The room-temperature ML-estimated mean atomic volume in La2BTiO6 is 12.20 Å³.
The room-temperature ML-estimated mean atomic volume in KH4C4N2ClO3 is 12.19 Å³.
The room-temperature ML-estimated high-frequency permittivity in Pr3SiS2N3 is 7.9.
The room-temperature ML-estimated band gap in Rb3AlSi5H2O14 is 7.4 eV.
The room-temperature ML-estimated band gap in Tb3Sn2S8H is 1.8 eV.
The room-temperature ML-estimated band gap in Pb3MnNb1.92Ta0.08O9 is 2.2 eV.
The room-temperature ML-estimated bulk modulus in LiCa3TaO6 [R-3c] is 100 GPa.
The room-temperature ML-estimated electrical resistivity in Pt0.96Se0.04 is 27.2 μΩ cm.
The room-temperature ML-estimated phonon thermal conductivity in Ca3InSb3 is 0.78 W/(m K).
The room-temperature ML-estimated band gap in Zn(ClO3)2 is 6.3 eV.
The room-temperature ML-estimated band gap in Sr0.01Ba1.99HoNbO6 is 3.7 eV.
The room-temperature ML-estimated band gap in lithium strontium orthophosphate is 7.7 eV.